# Machine-learning estimates for real and hypothetical materials

| Formula | Space group | Method | Result |
|---|---|---|---|
| HfC4N6 | Cmcm | ML-r2SCAN, quasi-harmonic to first order | r2SCAN-calculated average linear thermal expansivity at T = 300 K 10 ppm/°C |
| ZnO(0001)–HfRh3 interface | - | ML-r2SCAN meta-GGA | interfacial energy -0.8 J/m² |